Estimates for ideal, clean interfaces

Q: What does ML-estimated r²SCAN+rVV10 give for Pm-3m YMg(110) on I4/mmm Rb2HgO2(001) (remark: this method failed a lab check: work of separation)?
A: The interface separation energy is 0.34 J/m2.

Q: What does ML-estimated r²SCAN+rVV10 give for Fm-3m CsH(100) covered by Pm-3m TmTl(111) (remark: this method failed a lab check: work of separation)?
A: The interface separation energy is 0.77 J/m2.

Task: estimate the ML-estimated r²SCAN+rVV10 result for W(110) deposited on VC(001) (remark: this method has passed no lab check, and failed one on pairs that react).
Answer: work of interfacial separation per unit area 4.26 J/m2

Q: What does ML-estimated r²SCAN+rVV10 give for F-43m HfPdSn(110) covered by Aem2 Ta3S2(010) (remark: this method failed a lab check: work of separation)?
A: The interface separation energy is 1.25 J/m2.